These calculated values have been blurred a little, so none is exact

Compound, Symmetry, System, Theory, Remark, Result
monoclinic Ga2O3, -, C_O-Fe_Ga pair, approximate HSE06, the host may rearrange around C_O–Fe_Ga(+6); C_O–Fe_Ga(+6) may not be converged; the host may rearrange around C_O–Fe_Ga(+5); C_O–Fe_Ga(+5) may not be converged, transition level above valence band (+6/+5) 1.81 eV
wurtzite GaN, -, magnesium replacing a gallium atom paired with a Zn_Ga substitution, approximate HSE06, -, transition level for -1/-2 relative to the VBM 1.3 eV
cubic GaSb, -, Be on Ga's site next to interstitial H, approximate HSE06, -, binding energy of the neutral pair 1.16 eV
baddeleyite-type HfO2, -, S-on-O substitution with a single La atom replacing Hf as its nearest neighbour, approximate HSE06, the host may rearrange around La_Hf–S_O(+3); a level of La_Hf–S_O may be missing, ε(+3/+1) referenced to the valence band edge 1.57 eV
HfZrO4, Pc, "one Al atom in place of a host Zr atom adjacent to Ga substituting for Hf, an ordered alloy", approximate HSE06, some electrons of Al_Zr–Ga_Hf(-4) may be the host's own; the host may rearrange around Al_Zr–Ga_Hf(-4), transition level above valence band (-2/-4) 5.73 eV
α-quartz SiO2, -, "C on the Si site paired with an extra, interstitial Cu atom", approximate HSE06, C_Si–Cu_i(-3) can rearrange into a lower defect; the host may rearrange around C_Si–Cu_i(-3); some electrons of C_Si–Cu_i(-3) may be the host's own; C_Si–Cu_i(-3) may not be converged; C_Si–Cu_i can rearrange into a lower defect; some electrons of C_Si(-2) may be the host's own; the host may rearrange around C_Si(-2); the host may rearrange around Cu_i(-1), "complex binding energy, C_Si(-2) + Cu_i(-1) → C_Si–Cu_i(-3) 1.92 eV"
4H-SiC, -, Ge_Si substitutional defect with a single Si vacancy as its nearest neighbour, approximate HSE06, Ge_Si–v_Si can rearrange into a lower defect, (-1/-2) level measured from the valence band maximum 1.89 eV
Si-I, -, Pt substituting for Si, approximate HSE06, -, transition level above valence band (+2/+1) 0.22 eV
α-Al2O3, -, first-neighbour pair formed by substitutional Hf on the Al site and substitutional N on the O site, approximate HSE06, -, transition level above valence band (0/-1) 7.77 eV
zinc-blende ZnTe, -, vacancy of Te next to a vacancy of Te, approximate HSE06, v_Te–v_Te can rearrange into a lower defect; v_Te can rearrange into a lower defect, binding energy (positive if they attract) (v_Te(0) + v_Te(0) → v_Te–v_Te(0)) 0.53 eV
c-In2O3, -, F_O substitutional defect immediately neighbouring Ge on the In sublattice, approximate HSE06, -, defect-pair binding energy for F_O(+1) + Ge_In(+1) → F_O–Ge_In(+2) 0.01 eV